These calculated values have been blurred a little, so none is exact

monoclinic hafnia (P2$_{1}$/c, No. 14), complex formed by substitutional sulfur on the oxygen site and substitutional tungsten on the hafnium site (SO–WHf) by approximate DFT-HSE06 (remark: a level of S_O–W_Hf may be missing) -> transition level above valence band (+1/0) 3.42 eV